Source of all values: a machine-learned model estimating the named method's output, not calculations or measurements. Some random noise has been added.

What does ML-estimated r2SCAN+rVV10 give for the relaxed separation work (lower of the values for leaving the impurity on the film or on the substrate) of Pd(001) in contact with Li3PO4(010) (lithiophosphate structure) across an interface containing a sheet density of 1.4e15 S atoms per cm² (remark: this method failed a lab check: a work of adhesion's change between two substrates)? about 0.59 J/m2.
The work of adhesion (energy per area to part the interface into relaxed surfaces, leaving the impurity where the energy is lower) for the Pt(001)/rock salt-type KCl(110) boundary decorated with Cr at 11.6 atoms per nm² (remark: not checked against measurements), according to ML-estimated r2SCAN, is about 0.7 J/m2.
We consider Au(001) deposited over C at a dose of 5.9e14 cm^-2 on W2C(101) (ζ-Fe2N structure) (remark: not checked against measurements), for which the ML-estimated r2SCAN work of separation (relaxed separated slabs minus the joined interface, per unit area, with the impurity on its preferred side) is 1.4 J/m².
For Cr(110) bonded to matlockite-type LaOBr(001) with 9.7 atoms of Cl per square nanometre in between (remark: not checked against measurements), we find the ML-estimated r2SCAN work of separation after relaxation to be 0.1 J/m2.
Here the work of adhesion (energy per area to part the interface into relaxed surfaces, leaving the impurity where the energy is lower) for the Al(001)/rock salt-type LiF(001) stack with 11.3 H atoms per square nanometre between the layers (remark: not checked against measurements) is given by ML-estimated r2SCAN as about 0.5 J/m².
For SnO2-ended BaSnO3(001) (cubic perovskite structure) coated with Tl(0001), with C at a dose of 2.5e14 cm^-2 at the boundary (remark: this method failed a lab check: a work of adhesion's change between two substrates), ML-estimated r2SCAN+rVV10 gives the relaxed separation work (lower of the values for leaving the impurity on the film or on the substrate) as 0.4 J/m².
Going by ML-estimated r2SCAN+rVV10, the separation energy per unit area (after relaxation, impurity kept on the side that minimizes the energy) for the In(101)/Al2O3(100) (β-gallia structure) interface after the addition of 7.7 atoms/nm² of O (remark: this method failed a lab check: a work of adhesion's change between two substrates) should be 0.6 J/m2.
The ML-estimated r2SCAN+rVV10 value of the work of separation for the Sn(100)/spinel-type ZnAl2O4(001) junction incorporating 1.1e15 F atoms per square centimetre (remark: this method failed a lab check: a work of adhesion's change between two substrates) is about 0.97 J/m2.
Using ML-estimated r2SCAN+rVV10, we find that the relaxed separation work (lower of the values for leaving the impurity on the film or on the substrate) for Os(0001)/MoN(10-10) (δ-MoN structure) with Ti at 7.0 atoms per nm² between film and substrate (remark: this method has passed no lab check, and failed one on pairs that react) is about 3.42 J/m2.
Checked the ML-estimated r2SCAN+rVV10 interfacial work of separation (both surfaces relaxed, impurity retained by the one that binds it more strongly) for the Cu(001)/TaN-ended Ta2N(-12-11) (ε-Fe2N structure) junction incorporating N at a coverage of 3/4 ML (remark: this method has passed no lab check, and failed one on pairs that react) and got 1.7 J/m².
